At the ML-r2SCAN meta-GGA level, the lanthanum nickel copper phosphide La2Ni3CuP4 (#115) shows an elastic constant (C13) of 97 GPa.
According to ML-r2SCAN meta-GGA, the Mn-Fe-In compound MnFeIn2 (#65) has a permittivity at 633 nm (ε1) of 1.
At the ML-r2SCAN meta-GGA level, the V-Ca-Mn compound V5Ca4Mn (#123) shows a reflectance (dip in reflectance) of 46 %.
At the ML-r2SCAN meta-GGA level, La2ZrTiZn3O10 (P1) shows a distance to the next conduction band of 0.2 eV.
At the ML-r2SCAN meta-GGA level, the strontium tin carbide Sr3SnC (#221) shows a colour CIELAB (L*) of 63.
According to ML-r2SCAN meta-GGA, the Co-Ag-Au compound CoAg2Au (#12) has an interband ε2 (0.75 eV) of 53.
According to ML-r2SCAN meta-GGA, the La-Y-Cu compound LaY5Cu4 (#123) has a mean interband ε2 from 800 to 2500 nm of 37.
According to ML-r2SCAN meta-GGA, the Ba-Rh-Ag compound BaRhAg3 (#107) has a net magnetic moment of 0.00 μB/atom.
According to ML-r2SCAN meta-GGA, ScCa2SbO6 (#14) has a vibrational free energy (100 K) of 64 meV/atom.
At the ML-r2SCAN+U level, the zinc iron copper oxide Zn6Fe4CuO13 (#39) shows an estimated least direct gap of 1.5 eV.
According to ML-r2SCAN and r2SCAN+rVV10, SnFBr (#62) has a birefringence of 0.19.
At the ML-r2SCAN meta-GGA level, the Sr-Mg-Ir-In compound SrMg2IrIn (#123) shows an interband ε2 (0.75 eV) of 4.5.
At the ML-r2SCAN+rVV10 level, the scandium strontium indium nitride Sc3Sr3In2N2 (#194) shows a universal anisotropy index of 0.4.
According to ML-r2SCAN+rVV10 shifted to the HSE06 gap, Si(OH)Cl (P-6) has an efficiency of an ideal solar cell 0.5 μm thick by direct absorption of 0 %.
According to ML-r2SCAN meta-GGA, Fe8Y3LaAs6P2 (#156) has a log moment slope with log volume of 1.0.
According to ML-r2SCAN+rVV10, AgInS2(110) [I-42d] covered by LiAlGe(110) [F-43m] has an interface dipole of -0.9 eV.